Predictions of a model fitted to DFT for possibly hypothetical materials (not calculations).

Crystal & Space group & Case & Method & Remark & Result \\
\hline
Cd3ZnSe4 & P-43m & Al on Zn's site & ML-HSE06 & further charges may be stable & trap level E_t − E_v (+1/0) 1.69 eV \\
Ca6GeO8 & Fm-3m & - & ML-r2SCAN & - & formation enthalpy -2.96 eV atom⁻¹ \\
Mg2Sn2SbP3 & C2, monoclinic & - & ML-r2SCAN and r2SCAN+rVV10 & - & static dielectric constant κ 11.7 \\
PtMn6Sn6 & P6/mmm & - & ML-r2SCAN & - & predicted band-gap energy 0.00 eV \\
non-crystalline La0.38Si0.29Y0.2Te0.13O0.85N0.57 & - & - & ML-r2SCAN & a learned potential made the glass & static k value 19.8 \\
Ca3Ga2P4 & C2/c, monoclinic & substitutional Tb on the Ca site, defect formation energy minimized over growth conditions & ML-r2SCAN with HSE06 band edges & further charges may be stable & formation energy for E_F in the middle of the band gap 0.86 eV \\
Ca2RuSi2 & C2/m, monoclinic & - & ML-r2SCAN & - & electron-phonon resistivity at 300 K 64 uOhm cm \\
Mo(110) on a ThOTe(001) substrate & - & - & ML-r2SCAN+rVV10 & this method failed a lab check & ideal work of separation 1.53 J/m^2 \\
C2/c BiO2(001) on I4/mcm SrS2(100) & - & - & ML-r2SCAN+rVV10 with HSE06 band edges & - & ΔE_v (BiO2 relative to SrS2) -2.04 eV \\
Ba3MgSb2O9 & P6_3/mmc, hexagonal & substitutional Cs on the Ba site & ML-r2SCAN with HSE06 band edges & further charges may be stable & trap level E_t − E_v (0/-1) 0.94 eV \\
InxAl1−xSb (x = 0.75)–AlxGa1−xAs (x = 0.25) heterointerface on a (001) GaAs0.125Sb0.875 substrate & - & - & ML-HSE06 + SOC & this method failed a lab check & ΔE_v (In0.75Al0.25Sb relative to Al0.25Ga0.75As) 0.63 eV \\
Ag3AlGe2 & Cm, monoclinic & - & ML-r2SCAN & - & modulus of elasticity in shear 20.3 GPa \\